Output of a DFT surrogate for materials that may not exist

Q: What does ML-r²SCAN+U and HSE06 give for NiMnSc₂O₆ (R3, No. 146)?
A: The static dielectric constant is 15.8.

Q: What does ML-r²SCAN give for zinc selenate (C2, No. 5)?
A: The static dielectric constant is 5.40.

Task: estimate the ML-PBE0 result for NaLa₂TaO₆ (R3̄, No. 148).
Answer: static dielectric constant 30.7

Task: estimate the ML-r²SCAN result for Sb₂SiO₅ (P2₁/c, No. 14).
Answer: static dielectric constant 10.6

Q: What does ML-r²SCAN give for Ce₂AlVO₆ (Imm2, No. 44)?
A: The static dielectric constant is 25.3.

Task: estimate the ML-r²SCAN and PBEsol+U result for Li₅Al₅Te₄As₁₂P₆Se₁₈ (Cm, No. 8).
Answer: static dielectric constant 14.6

Q: What does ML-r²SCAN give for Ba₂Sb₅F₂₉ (Pma2, No. 28)?
A: The static dielectric constant is 5.41.

Q: What does ML-r²SCANh give for TlPdRhF₆ (P312, No. 149)?
A: The static dielectric constant is 7.1.

Q: What does ML-r²SCAN+rVV10, with HSE06's ε∞ give for Ca₄MnSe₅ (I4̄, No. 82)?
A: The static dielectric constant is 6.31.

Q: What does ML-HSE06 give for PbLa2Te4 (I-42d)?
A: The static dielectric constant is 48.0.

Q: What does ML-r²SCAN give for Li₂MgHfNb₂Mo₃O₁₈ (P1, No. 1)?
A: The static dielectric constant is 23.2.

Task: estimate the ML-r²SCAN result for Ca₆ZrO₈ (Cmcm, No. 63).
Answer: static dielectric constant 13.7

Q: What does ML-r²SCAN give for ZnHgS2 (Pmc21)?
A: The static dielectric constant is 13.5.

Task: estimate the ML-r²SCAN+rVV10 result for MgZnO4F4 (Pc).
Answer: static dielectric constant 5.08

Q: What does ML-HSE06 give for RbSnIO₆ (P4/mcc, No. 124)?
A: The static dielectric constant is 8.1.

Q: What does ML-r²SCAN+U and PBEsol+U give for Ca2CoO4 (I-4)?
A: The static dielectric constant is 16.3.

Q: What does ML-r²SCANh give for Tl₂U₃HfO₁₂ (R3̄m, No. 166)?
A: The static dielectric constant is 21.5.

Task: estimate the ML-r²SCAN result for Sr(HF₂)₂ (Fddd, No. 70).
Answer: static dielectric constant 7.1

Task: estimate the ML-r²SCAN+U+rVV10 and HSE06 result for CsCoBr3 (P63/mmc).
Answer: static dielectric constant 6.9

Task: estimate the ML-r²SCAN result for Li₂SbPO₆ (P1̄, No. 2).
Answer: static dielectric constant 8.1

Q: What does ML-r²SCAN+U and HSE06 give for potassium trifluoronickelate (Pm3̄m, No. 221)?
A: The static dielectric constant is 6.02.

Task: estimate the ML-r²SCAN result for Sn(NbO₄)F (Pnma, No. 62).
Answer: static dielectric constant 15.6

Q: What does ML-r²SCAN+U and HSE06 give for SrHgMnF₆ (P312, No. 149)?
A: The static dielectric constant is 8.5.

Q: What does ML-r²SCAN+U and HSE06 give for Sr₃Ca₃Si₂O₂ (Imm2, No. 44)?
A: The static dielectric constant is 27.0.